TiMnGdLaO6 in P1, No. 1 by ML-r2SCAN+U → bulk modulus K 162 GPa